Task: estimate the ML-r²SCAN+U result for AlCMn₃NbO₉ (P3, No. 143).
Answer: predicted VBM–CBM gap 2.4 eV